Approximate values: calculated results with some random noise added.

Estimated solute-vacancy binding energy (positive if they attract) for diffusion of the Ta$_\text{W}$-V$_\text{W}$ complex in bcc wolfram (approximate DFT (r2SCAN)): about 0.01 eV.
Approximate r2SCAN+rVV10 with HSE06 band edges | P-4m2 Ga2AsP(001) [zincblende (100)] on Cmce Bi2TeO6(010) | conduction offset (film less substrate) | about 1.28 eV
The approximate hybrid DFT (HSE06) prediction for the transition level above valence band (+1/0) of a H interstitial defect paired with a Zn substitutional (H$_\text{i}$–Zn$_\text{Si}$) in diamond cubic elemental silicon (Fd$\bar{3}$m, no. 227) (remark: at or just beyond a band edge in HSE06) is -0.04 eV.
Evaluating the segregation energy (from the interior of Si0.25Ge0.75) for the Ge/Si$_{0.25}$Ge$_{0.75}$(001) heterojunction with Li incorporated interstitially at the interface (1.59×10¹⁴ atoms/cm²) (remark: the alloy is an ordered stand-in) with approximate DFT (r2SCAN) gives 0.0 eV.
